Estimated by a model fitted to DFT

Formula & Symmetry & System & Theory & Result \\
\hline
alpha-SnO & P4/nmm & As on O's site next to P on Sn's site & ML-predicted HSE06 hybrid DFT & binding energy (positive if they attract) (As_O(-1) + P_Sn(+1) + 2 h⁺ → As_O–P_Sn(+2)) 1.07 eV \\
HfZrO4 & Pc & Y on Hf's site next to interstitial O, an ordered alloy & ML-HSE06 hybrid DFT & binding energy (positive if they attract) (Y_Hf(-1) + O_i(0) → Y_Hf–O_i(-1)) 0.28 eV \\
α-quartz silica & P3$_{2}$21 & As$_{\mathrm{O}}$–N$_{\mathrm{O}}$ pair & ML-HSE06 hybrid DFT & binding energy (positive if they attract) (Fermi level at the conduction band's bottom) -0.59 eV \\
theta-alumina & - & B$_{\mathrm{Al}}$–I$_{\mathrm{O}}$ pair & ML-HSE06 hybrid DFT & binding energy (positive if they attract) (Fermi level at mid-gap) 1.31 eV \\
bixbyite indium oxide & Ia$\bar{3}$ & C$_{\mathrm{In}}$–V$_{\mathrm{In}}$ pair & ML-estimated HSE06 hybrid DFT & binding energy (positive if they attract) (C_In(+1) + v_In(+2) → C_In–v_In(+3)) 1.07 eV \\
monoclinic gallium oxide & - & F$_{\mathrm{O}}$–Na$_{\mathrm{i}}$ pair & estimated HSE06 hybrid DFT & binding energy (positive if they attract) (Fermi level at the host's own trapped hole's level) -0.38 eV \\
zinc-blende aluminum arsenide & - & Ag$_{\mathrm{Al}}$–W$_{\mathrm{Al}}$ pair & ML-HSE06 hybrid DFT & binding energy (positive if they attract) (Ag_Al(-1) + W_Al(+1) → Ag_Al–W_Al(0)) 0.94 eV \\
wurtzite GaN & P63mc & Hf on Ga's site next to interstitial Li & ML-HSE06 hybrid DFT & binding energy (positive if they attract) (Fermi level at mid-gap) -0.39 eV \\
β-silicon nitride & - & Zn$_{\mathrm{Si}}$–O$_{\mathrm{i}}$ pair & surrogate HSE06 hybrid DFT & binding energy (positive if they attract) (Zn_Si(-2) + O_i(0) → Zn_Si–O_i(-2)) 0.36 eV \\
cubic boron nitride & - & K$_{\mathrm{B}}$–Sn$_{\mathrm{B}}$ pair & ML-predicted HSE06 hybrid DFT & binding energy (positive if they attract) (Fermi level at mid-gap) 1.43 eV \\
zinc-blende ZnS & - & As$_{\mathrm{Zn}}$–Cl$_{\mathrm{S}}$ pair & surrogate HSE06 hybrid DFT & binding energy (positive if they attract) (As_Zn(-1) + Cl_S(+1) → As_Zn–Cl_S(0)) 1.14 eV \\
zinc-blende gallium arsenide & - & Hf$_{\mathrm{Ga}}$–V$_{\mathrm{As}}$ pair & ML-HSE06 hybrid DFT & binding energy (positive if they attract) (Hf_Ga(+1) + v_As(-1) → Hf_Ga–v_As(0)) 0.85 eV \\
zinc-blende ZnSe & F$\bar{4}$3m & Ag$_{\mathrm{Zn}}$–Ca$_{\mathrm{Zn}}$ pair & ML-estimated HSE06 hybrid DFT & binding energy (positive if they attract) (Ag_Zn(+1) + Ca_Zn(0) → Ag_Zn–Ca_Zn(+1)) 0.09 eV \\
hafnon (hafnium silicate) & - & Na$_{\mathrm{Hf}}$–Ni$_{\mathrm{i}}$ pair & ML-estimated HSE06 hybrid DFT & binding energy (positive if they attract) (Fermi level at the valence band's top) 1.53 eV \\
disilicon dinitride oxide (Si$_{2}$N$_{2}$O) & Cmc2$_{1}$ & Na$_{\mathrm{Si}}$–S$_{\mathrm{O}}$ pair & estimated HSE06 hybrid DFT & binding energy (positive if they attract) (Na_Si(-1) + S_O(0) → Na_Si–S_O(-1)) 2.67 eV \\
4H-silicon carbide & P6$_{3}$mc & Sc$_{\mathrm{C}}$–V$_{\mathrm{Si}}$ pair & ML-estimated HSE06 hybrid DFT & binding energy (positive if they attract) (Sc_C(0) + v_Si(-1) → Sc_C–v_Si(-1)) 4.72 eV \\
silicon-I & - & O at an interstitial site neighboring vanadium at an interstitial site & ML-HSE06 hybrid DFT & binding energy (positive if they attract) (O_i(0) + vanadium_i(0) → O_i–vanadium_i(0)) 0.66 eV \\
2H-aluminum nitride & - & Mg$_{\mathrm{Al}}$–Mn$_{\mathrm{Al}}$ pair & surrogate HSE06 hybrid DFT & binding energy (positive if they attract) (Mg_Al(-1) + Mn_Al(+1) → Mg_Al–Mn_Al(0)) 0.68 eV \\
sphalerite-type cadmium telluride & - & In$_{\mathrm{Cd}}$–Fe$_{\mathrm{i}}$ pair & ML-HSE06 hybrid DFT & binding energy (positive if they attract) (In_Cd(+1) + Fe_i(+2) → In_Cd–Fe_i(+3)) -0.58 eV \\
B1 magnesium oxide & - & La$_{\mathrm{Mg}}$–P$_{\mathrm{O}}$ pair & ML-estimated HSE06 hybrid DFT & binding energy (positive if they attract) (between neutral defects) 4.29 eV \\
rhombohedral LaAlO3 & R-3c & C on O's site next to Hf on La's site & surrogate HSE06 hybrid DFT & binding energy (positive if they attract) (Fermi level at the conduction band's bottom) 0.51 eV \\
m-zirconia & - & N$_{\mathrm{O}}$–W$_{\mathrm{Zr}}$ pair & ML-estimated HSE06 hybrid DFT & binding energy (positive if they attract) (N_O(+2) + W_Zr(+2) → N_O–W_Zr(+4)) -0.43 eV \\
zinc-blende gallium phosphide & - & F$_{\mathrm{i}}$–F$_{\mathrm{i}}$ pair & ML-predicted HSE06 hybrid DFT & binding energy (positive if they attract) (Fermi level at the conduction band's bottom) -0.11 eV \\
rutile titanium dioxide & P4$_{2}$/mnm & O vacancy neighboring vanadium at an interstitial site & ML-estimated HSE06 hybrid DFT & binding energy (positive if they attract) (v_O(+1) + vanadium_i(0) → v_O–vanadium_i(+1)) 0.58 eV \\
monoclinic hafnium oxide & - & Re$_{\mathrm{Hf}}$–O$_{\mathrm{i}}$ pair & ML-HSE06 hybrid DFT & binding energy (positive if they attract) (Re_Hf(+3) + O_i(0) → Re_Hf–O_i(+3)) -0.18 eV \\
cubic yttrium oxide & - & Cl$_{\mathrm{O}}$–Ta$_{\mathrm{Y}}$ pair & estimated HSE06 hybrid DFT & binding energy (positive if they attract) (Cl_O(+1) + Ta_Y(0) → Cl_O–Ta_Y(+1)) 0.75 eV \\
2H-tungsten diselenide & - & Sb$_{\mathrm{W}}$–H$_{\mathrm{i}}$ pair & ML-predicted HSE06 hybrid DFT & binding energy (positive if they attract) (Sb_W(-1) + H_i(+1) → Sb_W–H_i(0)) 0.59 eV \\
cubic diamond (carbon) & - & Cu$_{\mathrm{C}}$–N$_{\mathrm{i}}$ pair & surrogate HSE06 hybrid DFT & binding energy (positive if they attract) (Fermi level at mid-gap) 3.25 eV \\
fluorite calcium fluoride & - & As$_{\mathrm{Ca}}$–Ga$_{\mathrm{F}}$ pair & ML-predicted HSE06 hybrid DFT & binding energy (positive if they attract) (As_Ca(-2) + Ga_F(-1) → As_Ca–Ga_F(-3)) 1.94 eV \\
ceria (CeO$_{2}$) & Fm$\bar{3}$m & H$_{\mathrm{i}}$–H$_{\mathrm{i}}$ pair & ML-predicted HSE06 hybrid DFT & binding energy (positive if they attract) (between neutral defects) 0.37 eV \\
cubic indium phosphide & F$\bar{4}$3m & F$_{\mathrm{P}}$–F$_{\mathrm{i}}$ pair & ML-predicted HSE06 hybrid DFT & binding energy (positive if they attract) (Fermi level at mid-gap) 2.04 eV \\
C-type scandium oxide & - & C$_{\mathrm{Sc}}$–Cl$_{\mathrm{O}}$ pair & ML-predicted HSE06 hybrid DFT & binding energy (positive if they attract) (Fermi level at the conduction band's bottom) 3.24 eV \\